A fitted model's guesses for materials that may not exist (not simulated directly)

a-Si₀.₆₆Y₀.₂₉B₀.₀₅OxNy (N/(N+O) = 0.43); ML-r2SCAN+rVV10 (remark: a learned potential made the glass); density 3.53 g/cm³
Al₇Ti₇₇Zr₁₆ metallic glass; ML-r2SCAN (remark: a learned potential made the glass); density 4.89 g/cm³
amorphous La37W31Ti21Hf11 oxide; ML-r2SCAN+rVV10 (remark: a learned potential made the glass); density 6.26 g/cm³
amorphous Ni oxynitride with 8% N; ML-r2SCAN+rVV10 (remark: a learned potential made the glass); density 5.88 g/cm³
a-Y₀.₄₈La₀.₃Al₀.₂₂OxNy (N/(N+O) = 0.76); ML-r2SCAN+rVV10 (remark: a learned potential made the glass); density 5.18 g/cm³
Al₆B₂₃Co₅₃Cr₁₈ metallic glass; ML-r2SCAN (remark: a learned potential made the glass); density 7.37 g/cm³
a-Si₀.₇₄La₀.₂₆O₁.₈₇; ML-r2SCAN+rVV10 (remark: a learned potential made the glass); density 3.50 g/cm³
a-Sb₂₄Se₂₅W₅₁; ML-r2SCAN+rVV10 (remark: a learned potential made the glass); density 10.88 g/cm³
amorphous Ga39Mg34Zn27 oxide; ML-r2SCAN+rVV10 (remark: a learned potential made the glass); density 4.57 g/cm³
amorphous Si23Ga5S72; ML-r2SCAN+rVV10 (remark: a learned potential made the glass); density 2.08 g/cm³
P₉Si₂₃Ti₆₈ metallic glass; ML-r2SCAN (remark: a learned potential made the glass); density 4.44 g/cm³
a-Zr₀.₅₄Al₀.₂₅Te₀.₁₅Ge₀.₀₆O₁.₈₇₅; ML-r2SCAN+rVV10 (remark: a learned potential made the glass); density 4.95 g/cm³